{"formula": "Sr2BeGe3", "sg": "Fmmm", "xc": "ML-PBEsol", "E_form [eV per atom]": -0.5}
{"formula": "NaZnIn", "sg": "Cm", "xc": "ML-r²SCAN", "E_form [eV per atom]": -0.1}
{"formula": "Sr2CdSbP", "sg": "Cmc21", "xc": "ML-r2SCAN+rVV10", "E_form [eV per atom]": -1.1}
{"formula": "LaHfCuMo3", "sg": "I41/amd", "xc": "ML-r²SCAN", "E_form [eV per atom]": 0.1}
{"formula": "LaErO2Cl2", "sg": "P4/nmm", "xc": "ML-r2SCAN+rVV10", "E_form [eV per atom]": -3.6}
{"formula": "AgCr2ThO8", "sg": "I-4m2", "xc": "ML-r2SCAN+U", "E_form [eV per atom]": -2.2}
{"formula": "Pd2Pt8Sb", "sg": "Pmma", "xc": "ML-r²SCAN", "E_form [eV per atom]": -0.1}
{"formula": "ScMgCoAu", "sg": "F-43m", "xc": "ML-r²SCAN", "E_form [eV per atom]": -0.4}